# Output of a DFT surrogate (not simulated directly)

ML-r²SCAN run on ErTaO4 [P2/c, no. 13], (110) slab, from the bulk band edges (remark: 4f levels left out) finished: ionization energy = 6.9 eV
ML-r²SCAN+rVV10 run on GeAsSe3 [R-3, no. 148], (10-14) slab, from the bulk band edges finished: ionization energy = 5.4 eV